Neural-network predictions for known or invented materials (not first-principles results).

formula, space group, theory, 450 nm reflectance [%]
MgCu2-type TmPt2, -, ML-r²SCAN, 61.3
Zr3Co2Ga4, C2/m, ML-r²SCAN, 47.8